Machine-learning estimates for real and hypothetical materials (not first-principles results).

Sc2IrAl4Ge2 [I4/mmm] was studied in ML-r2SCAN, where its K0 equals 107 GPa.
CoRuSb4 [P2/m] was studied in ML-r2SCAN, where its K0 equals 111 GPa.
cubic AuLu [Pm-3m] was studied in ML-r2SCAN, where its K0 equals 106 GPa.
triclinic C18H18Br2N2O2 [P-1] was studied in ML-r2SCAN+rVV10, where its K0 equals 13 GPa.
Within ML-r2SCAN+rVV10, cubic Ca3Sb3Sc [P213] is found to have a K0 of 46 GPa.
Within ML-r2SCAN, triclinic OSrTeZn [P1] is found to have a K0 of 46 GPa.
Within ML-r2SCAN+U, orthorhombic CoLa2O6Sr [Cmc21] is found to have a K0 of 105 GPa.
Within ML-r2SCAN, triclinic Bi2Mn3O12Sc3 [P-1] is found to have a K0 of 148 GPa.
cubic Co4MgZr [F-43m] was studied in ML-r2SCAN, where its K0 equals 145 GPa.
Within ML-r2SCAN, hexagonal Ag2Yb [P63/mmc] is found to have a K0 of 65 GPa.
Within ML-r2SCAN+rVV10, trigonal Ba9Ca6Cd6Mn4O25 [P-3] is found to have a K0 of 102 GPa.
Within ML-r2SCAN, monoclinic Mn2Ni3Tb [Pm] is found to have a K0 of 118 GPa.
Within ML-r2SCAN+rVV10, trigonal C3In2Nb4 [P-3m1] is found to have a K0 of 171 GPa.
Within ML-r2SCAN+rVV10, SrSnN [P4/nmm] is found to have a K0 of 67 GPa.
Y2PaRu2 [P21/c] was studied in ML-r2SCAN, where its K0 equals 94 GPa.
monoclinic Ba2O12Pd3Ti2 [P2/m] was studied in ML-r2SCAN+U, where its K0 equals 108 GPa.
Within ML-r2SCAN+rVV10, K2ZnP [Cmcm] is found to have a K0 of 20 GPa.
tetragonal Mo3Nb6PtY2 [P42/mmc] was studied in ML-r2SCAN, where its K0 equals 161 GPa.
Within ML-r2SCAN+rVV10, rhombohedral InN5Y4 [R-3m] is found to have a K0 of 171 GPa.
Within ML-r2SCAN, Sr3Cr6CuNi2O24 [P1] is found to have a K0 of 64 GPa.
Within ML-r2SCAN, ReSi2Ag7Ru7Rh28 [Cm] is found to have a K0 of 233 GPa.
rhombohedral CeIn3Na4S8 [R-3m] was studied in ML-r2SCAN, where its K0 equals 51 GPa.
cubic Mo24PSi7 [Im-3] was studied in ML-r2SCAN, where its K0 equals 266 GPa.
orthorhombic Ir5SiTa2 [Amm2] was studied in ML-r2SCAN, where its K0 equals 318 GPa.